compound & symmetry & method & CBM effective mass [m0] \\
\hline
HgTaF$_6$ & P6$_3$/m & ML-r²SCAN & 2.03 \\